Calculated results with some random noise added

1. 4H-SiC, boron–vacancy defect pair (B(Si)–V(C)): approximate HSE06 pair binding energy ((B(Si)-V(C))[0] formed from B(Si)[1-] + V(C)[1+], isolated defects minus complex) 1.93 eV